Machine-learning estimates, not calculations

{"compound": "Nb5Se4 (110) with a Nb (110) overlayer", "method": "ML-r²SCAN+rVV10", "work of separation [J/m²]": 2.84}